Surrogate-model predictions

When α-Al(111) on top of tetragonal Mn₂Au(001) is calculated with estimated r2SCAN+rVV10, the ideal work of separation is 3.1 J m-2.
When I41/a CaMoO4(101) on I41/a SrZnF4(101) is calculated with estimated r2SCAN+rVV10, the ideal work of separation is 1.4 J m-2.
We ran estimated r2SCAN+rVV10 on tetragonal WB(112) on top of rutile RuO₂(110) and found that its ideal work of separation is 2.8 J m-2.
We ran estimated r2SCAN+rVV10 on fcc Au(111) on top of cubic LaB₆(111) and found that its ideal work of separation is 1.9 J m-2.
When fcc Au(100) on top of C15 PrMg₂(100) is calculated with estimated r2SCAN+rVV10, the ideal work of separation is 3 J m-2.
We ran estimated r2SCAN+rVV10 on hexagonal Hf₅Ge₃(101̄0) on top of tetragonal Zr₃Te(110) and found that its ideal work of separation is 3.8 J m-2.
We ran estimated r2SCAN+rVV10 on P-3m1 Ta2C(01-11) on P6/mmm NbAu2(10-10) and found that its ideal work of separation is 4.8 J m-2.
When bcc Cr(100) on top of cubic ScPd₃(111) is calculated with estimated r2SCAN+rVV10, the ideal work of separation is 3 J m-2.
When B2 TbMg(110) on top of rhombohedral PdCoO₂(0001) is calculated with estimated r2SCAN+rVV10, the ideal work of separation is 5.6 J m-2.
We ran estimated r2SCAN+rVV10 on P-3m1 Ta2C(0001) on P-3m1 Ag2BaS2(0001) (remark: this method failed a lab check: work of separation) and found that its ideal work of separation is 2.1 J m-2.
We ran estimated r2SCAN+rVV10 on a CuAu(101)/ThO₂(111) (fluorite structure) stack (remark: this method failed a lab check: a work of adhesion's change between two substrates) and found that its ideal work of separation is 0.8 J m-2.
We ran estimated r2SCAN+rVV10 on orthorhombic V₃B₄(001) on top of cubic CrN(100) (remark: this method failed a lab check: work of separation) and found that its ideal work of separation is 4.4 J m-2.